Crystal; Space group; Case; Theory; Remark; Acceptor ionization energy (0/-1) [eV]
MgSb₂Sn; I4̄2d, No. 122; Sn_Sb defect; ML-HSE06; further charges may be stable; 0.43